Estimated by a model fitted to DFT

When beryllium at an aluminum site next to magnesium in place of one aluminum atom in sapphire (Al2O3) is calculated with ML-HSE06 (remark: shallow levels aren't counted), the 0/-1 ionization level above the VBM is 1.35 eV. We ran ML-predicted HSE06 on the +4 state of interstitial Ge in tetragonal ZrO2 and found that its migration barrier is 2.46 eV. When a H atom at an interstitial site beside a Ti atom occupying a Hf site in HfO2 in Pca21 is calculated with ML-predicted HSE06, the neutral complex dissociation energy is 2.26 eV. When F on the C site complexed with vanadium on the C site in 4H-SiC is calculated with surrogate HSE, the binding energy (positive if they attract) (F_C(-1) + vanadium_C(-1) → F_C–vanadium_C(-2)) is 1.7 eV.